Estimates, from a fitted model

Columns: ML-estimated formation enthalpy [eV/atom]; ML-estimated atomic volume Ω [Å³]; ML-estimated melting temperature T_m [kelvin]; ML-estimated heat conductivity [W/(m K)]; ML-estimated highest optical phonon frequency [cm^-1]
KPTa6Sb2: -0.38 20.1 2000 8 353
CoBrO4: -0.43 14.18 720 2.9 906
AsSeCl3: -0.56 28.4 320 0.9 401
NiNa7N4 [P-43n]: -0.16 15.73 940 3.5 727
AlCa3Sb: -0.74 29.8 1400 3.1 261
Ga0.99Sb0.01: -0.06 19.31 350 44 234
Sc2Zn3: -0.45 17.86 1300 26 247
AuScO3: -2.0 11.98 1600 6.5 675